Task: estimate the ML-RPBE result for the (010) surface of HgPdTe (Pca21).
Answer: RPBE-calculated carbon adsorption energy ΔE_C* 4.69 eV

Q: What does an ML model of the study of adsorption in HSE06 (starting from r2SCAN's structures) give for the Fe$_2$CoBe$_4$ (001) surface (#12)?
A: The ΔE$_{ads}$(OH) at the HSE06 level is -1.24 eV.

Q: What does ML-RPBE give for the Ca$_5$Mg$_6$TlZn$_2$ (121) surface (#87)?
A: The RPBE-calculated hydrogen adsorption energy ΔE_H* is -0.43 eV.

Task: estimate the ML-RPBE result for the BaRhZnIn$_2$ (110) surface (#123).
Answer: RPBE-calculated hydrogen adsorption energy ΔE_H* -0.33 eV

Task: estimate the ML model of the study of adsorption in HSE06 (starting from r2SCAN's structures) result for the Bi$_2$ZnTiO$_6$ (0001) surface (#146).
Answer: hydrogen adsorption energy calculated with the HSE06 hybrid functional 0.34 eV

Task: estimate the ML-r²SCAN result for the (001) surface of CaNiGe (P4/nmm).
Answer: O adsorption energy (r2SCAN) -1.26 eV

Q: What does ML-r²SCAN give for the Ca$_8$Hf$_3$Nb$_7$N$_{18}$ (001) surface (#123)?
A: The adsorption energy of NH$_3$ calculated with the r²SCAN functional is -0.85 eV.

Task: estimate the ML-RPBE result for the CaPdIn (210) surface (#62).
Answer: *OH adsorption energy ΔE from RPBE -1.02 eV

Task: estimate the ML-r²SCAN result for the Ni$_3$AlC (10$\bar{1}$1) surface (#166).
Answer: H adsorption energy (r2SCAN) -0.62 eV

Q: What does ML-RPBE give for the Na$_2$MgGeO$_4$ (010) surface (#7)?
A: The RPBE-calculated hydrogen adsorption energy ΔE_H* is 0.78 eV.

Task: estimate the ML-r²SCAN result for the Ag$_5$Hg$_8$ (411) surface (#217).
Answer: H adsorption energy (r2SCAN) 0.34 eV

Task: estimate the ML model of the study of adsorption in HSE06 (starting from r2SCAN+rVV10's structures) result for a URu2Si2(103) slab (I4/mmm, no. 139).
Answer: ΔE$_{ads}$(CO) at the HSE06 level -1.86 eV

Q: What does ML-RPBE give for the Ga$_2$AsP (11$\bar{2}$0) surface (#160)?
A: The RPBE-calculated nitrogen adsorption energy ΔE_N* is 1.32 eV.

Q: What does ML-RPBE give for the FeCo$_2$Sn$_3$ (010) surface (#51)?
A: The RPBE-calculated hydrogen adsorption energy ΔE_H* is -0.55 eV.

Task: estimate the ML-RPBE result for the (101) surface of Sc2RuIn (P4/mmm).
Answer: RPBE-calculated oxygen adsorption energy ΔE_O* -2.27 eV

Q: What does ML-r²SCAN give for the (001) surface of Li3Tl2GaAs3P7 (Pm)?
A: The H adsorption energy (r2SCAN) is 0.29 eV.

Task: estimate the ML-RPBE result for the La$_2$PdAl (113) surface (#123).
Answer: *CO adsorption energy ΔE from RPBE -1.40 eV

Q: What does ML-RPBE give for the Cs$_3$Au$_5$Pb (101) surface (#74)?
A: The RPBE-calculated nitrogen adsorption energy ΔE_N* is 1.75 eV.

Q: What does ML-r²SCAN give for the SrPt$_4$In$_6$ (001) surface (#121)?
A: The O adsorption energy (r2SCAN) is -0.25 eV.

Task: estimate the ML-RPBE result for the YbB$_2$C (100) surface (#135).
Answer: RPBE-calculated oxygen adsorption energy ΔE_O* -1.97 eV

Q: What does ML-RPBE give for the (10-11) surface of ScB2 (P6/mmm)?
A: The RPBE-calculated hydrogen adsorption energy ΔE_H* is -0.95 eV.

Q: What does ML-RPBE give for the Bi$_4$Te$_5$Se (110) surface (#12)?
A: The RPBE-calculated nitrogen adsorption energy ΔE_N* is 1.93 eV.

Q: What does ML-RPBE give for the (113) surface of GaAs2Te (P4/mmm)?
A: The RPBE-calculated hydrogen adsorption energy ΔE_H* is 0.05 eV.

Task: estimate the ML-RPBE result for the VAl$_6$ (0001) surface (#148).
Answer: RPBE-calculated sulfur adsorption energy ΔE_S* -1.59 eV

Task: estimate the ML-RPBE result for the La$_2$Rh$_2$Ge (100) surface (#15).
Answer: RPBE-calculated nitrogen adsorption energy ΔE_N* -0.82 eV

Task: estimate the ML model of the study of adsorption in HSE06 (starting from r2SCAN's structures) result for the ZrAgIr (001) surface (#62).
Answer: ΔE$_{ads}$(OH) at the HSE06 level -0.38 eV

Q: What does ML-RPBE give for the (013) surface of PbCdRu2O7 (Imma)?
A: The RPBE-calculated hydrogen adsorption energy ΔE_H* is -1.27 eV.

Task: estimate the ML-r²SCAN result for the Hf$_4$Re$_2$H$_3$C$_2$ (001) surface (#66).
Answer: N adsorption energy (r2SCAN) -1.76 eV

Task: estimate the ML model of the study of adsorption in HSE06 (starting from r2SCAN's structures) result for the Mn$_3$Co$_{30}$Ni$_{12}$Pt$_5$Rh$_{10}$ (100) surface (#87).
Answer: ΔE$_{ads}$(OH) at the HSE06 level -0.50 eV

Q: What does ML-BEEF-vdW, on RPBE's structures give for the (041) surface of Sc10Ge2PbSe10 (Cmmm)?
A: The adsorption energy ΔE_O calculated with the BEEF-vdW functional is -0.88 eV.

Task: estimate the ML-RPBE result for the MnPd$_3$ (20$\bar{1}$) surface (#42).
Answer: RPBE-calculated nitrogen adsorption energy ΔE_N* 0.56 eV

Task: estimate the ML-RPBE result for the (101) surface of TiIrSi (Pnma).
Answer: *CO adsorption energy ΔE from RPBE -1.87 eV